Neural-network predictions for materials that may not exist (not calculations).

compound; space group; system; functional; conduction-band effective mass [m0]
LaTeF; C2/m; -; ML-r²SCAN+rVV10; 0.7
CaPbGeO4; P2_12_12_1; -; ML-r2SCAN; 1.3
As4Se4SO; P2/c; carriers: electrons; ML-HSE06 with spin-orbit coupling where it matters; 0.4
C6H12O4S; P2_1; -; ML-r²SCAN+rVV10; 4
Tl3Bi2SbSe6; C2/m; -; ML-r²SCAN+rVV10; 0.15
Ca4Al2Si2O11; Cc; -; ML-r2SCAN; 0.5
K4MgMo3O12; Im-3m; -; ML-r2SCAN; 2.0
ScCrO3; Pnma; -; ML-r²SCAN+U; 1.8
Cs2TlScF6; R-3; -; ML-r2SCAN; 1.4
Fr2AgCrBr6; C2/m; -; ML-r²SCAN+U+rVV10; 1.8
K2NaGaSb2; Ibam; -; ML-r²SCAN+rVV10; 0.9
K2TlBiF6; R3; -; ML-r2SCAN; 1.4
C10H16Br6In2Co2; Pm; -; ML-r²SCAN+rVV10; 20
GeSCl2; Pnna; -; ML-r²SCAN+rVV10; 0.8
RbLiPdF6; P312; -; ML-r2SCAN; 19
C18H16DyNO4; Cm; -; ML-r²SCAN+rVV10; 6
C2H8Cl2N4O2Zn; P-1; -; ML-r²SCAN+rVV10; 0.8
LiH4Cl5; I4_1/a; -; ML-r2SCAN; 0.6
GdMo16O44; P1; -; ML-r²SCAN+U; 2.6
Rb3Tl3MgBr8; R-3m; -; ML-r²SCAN+rVV10; 0.6
Zn2SnSiAs4; I-42m; -; ML-r2SCAN; 0.10
Mg5Be3Zn2Si10P20; Cm; -; ML-r²SCAN+rVV10; 0.5
LiRhCl4; P2/m; -; ML-r²SCAN+rVV10; 1.5
USeSBr2; C2/m; -; ML-r²SCAN+rVV10; 16
K2SnTcCl8; P-1; -; ML-r²SCAN+rVV10; 12
SrRb2(CO3)2; Pc; -; ML-r²SCAN+rVV10; 0.6
Mg4HfN4; Pbam; -; ML-r2SCAN; 0.3
K8FeSb7S16; P-1; -; ML-r²SCAN+rVV10, without spin-orbit coupling, over all directions; 17
CuCdAsO4; Cmcm; -; ML-r2SCAN; 0.3
CaMnMo2O8; I-4m2; -; ML-r²SCAN+U; 1.6
Ca6PN2Cl3; C2/m; -; ML-r²SCAN+rVV10; 0.6
CsK3Ag2As2; Pm; -; ML-r²SCAN+rVV10; 0.4